# Predictions of a model fitted to DFT for known or invented materials

Ni4Zn3Ge (nickel zinc germanide) (Im-3m), neutral Ni-site vacancy, Ni-rich growth conditions / ML-r2SCAN / defect formation enthalpy ΔH_f: 0.45 eV
Zr2FePd (P4/mmm), (113) surface / ML-r2SCAN / surface formation energy: 1.83 J/m²
MgCaTe2 (magnesium calcium telluride) (P3m1), antisite Ca on the Mg sublattice, under the most favorable growth conditions for the defect / ML-r²SCAN+rVV10 with HSE06 band edges (remark: further charges may be stable) / E_form (E_F at midgap): 0.42 eV
AgBiP2Se6 (R3) / ML-r²SCANh / total (electronic + ionic) dielectric constant: 16.7